ML estimates:

With ML-DFT (r2SCAN), we obtain for K3Ag(CN)4 [Immm] a below-bandgap Fresnel reflectance of 0.0464.
With ML-hybrid DFT (HSE06), we obtain for MgZnSiO4 [Pnma] a below-bandgap Fresnel reflectance of 0.069.
With ML-DFT (r2SCAN), we obtain for lanthanum yttrium tin fluoride (La6Y4Sn5F40) [No. 99] a below-bandgap Fresnel reflectance of 0.0584.
Calculations on BaFe2(SO3)4 [No. 13] with ML-hybrid DFT (HSE06) yield a below-bandgap Fresnel reflectance of 0.083.
Calculations on CsBrF6 [No. 166] with ML-hybrid DFT (HSE06) yield a below-bandgap Fresnel reflectance of 0.0442.
With ML-hybrid DFT (HSE06), we obtain for Gd2SnO5 [C2/c] a below-bandgap Fresnel reflectance of 0.105.
Calculations on calcium zirconium hafnium oxide (CaZrHfO5) [No. 2] with ML-hybrid DFT (HSE06) yield a below-bandgap Fresnel reflectance of 0.102.
Calculations on RaZn(SO4)2 [P-3] with ML-hybrid DFT (HSE06) yield a below-bandgap Fresnel reflectance of 0.0569.
Calculations on Ba5Se4Te [Immm] with ML-r2SCAN and r2SCAN+rVV10 yield a below-bandgap Fresnel reflectance of 0.143.
Calculations on Be4GeN4 [P42/nmc] with ML-DFT (r2SCAN) yield a below-bandgap Fresnel reflectance of 0.141.
Calculations on mercury beryllium telluride (HgBeTe2) [No. 8] with ML-r2SCAN and r2SCAN+rVV10 yield a below-bandgap Fresnel reflectance of 0.263.
Calculations on La2ZnIrS2F7 [No. 2] with ML-hybrid DFT (HSE06) yield a below-bandgap Fresnel reflectance of 0.107.
With ML-hybrid DFT (HSE06), we obtain for BiSbTe2S [No. 160] a below-bandgap Fresnel reflectance of 0.405.
With ML-hybrid DFT (HSE06), we obtain for RbNa3Ac3F13 [Fm-3m] a below-bandgap Fresnel reflectance of 0.0336.
Calculations on SrSn2As2O10 [No. 4] with ML-hybrid DFT (HSE06) yield a below-bandgap Fresnel reflectance of 0.078.
With ML-hybrid DFT (HSE06), we obtain for yttrium molybdenum fluoride (YMoF6) [No. 225] a below-bandgap Fresnel reflectance of 0.0312.
Calculations on thallium indium selenide (TlIn5Se8) [No. 111] with ML-r2SCAN and r2SCAN+rVV10 yield a below-bandgap Fresnel reflectance of 0.209.
Calculations on Sn5P8 [C2/m] with ML-r2SCAN+U and HSE06 yield a below-bandgap Fresnel reflectance of 0.337.
Calculations on Ba2Co(SeS3)2Pa2 [No. 58] with ML-hybrid DFT (HSE06) yield a below-bandgap Fresnel reflectance of 0.198.
Calculations on CaCd2TeO6 [P21/c] with ML-DFT (r2SCAN) yield a below-bandgap Fresnel reflectance of 0.112.
Calculations on MgTl2ZnCdS4 [No. 43] with ML-r2SCAN and r2SCAN+rVV10 yield a below-bandgap Fresnel reflectance of 0.195.
With ML-DFT (r2SCAN), we obtain for BaMg2Si2O7 [No. 63] a below-bandgap Fresnel reflectance of 0.0565.
Calculations on CdV2O2F6 [P1] with ML-hybrid DFT (HSE06) yield a below-bandgap Fresnel reflectance of 0.0664.
Calculations on CdNb2F12 [C2] with ML-r2SCAN and r2SCAN+rVV10 yield a below-bandgap Fresnel reflectance of 0.0442.
Calculations on NiMo2(PO4)2 [No. 14] with ML-r2SCAN+U and HSE06 yield a below-bandgap Fresnel reflectance of 0.096.
With ML-hybrid DFT (HSE06), we obtain for BaSiTeAs2O11 [No. 129] a below-bandgap Fresnel reflectance of 0.082.
Calculations on MnGeO3 [No. 4] with ML-hybrid DFT (HSE06) yield a below-bandgap Fresnel reflectance of 0.090.
With ML-DFT (r2SCAN), we obtain for InNO4 [No. 63] a below-bandgap Fresnel reflectance of 0.075.
With ML-hybrid DFT (HSE06), we obtain for YNb3(PO4)6 [No. 146] a below-bandgap Fresnel reflectance of 0.074.
With ML-r2SCAN and r2SCAN+rVV10, we obtain for Bi2Te2Se [R3m] a below-bandgap Fresnel reflectance of 0.420.
Calculations on MnIr2O4 [Fd-3m] with ML-r2SCAN+U and HSE06 yield a below-bandgap Fresnel reflectance of 0.178.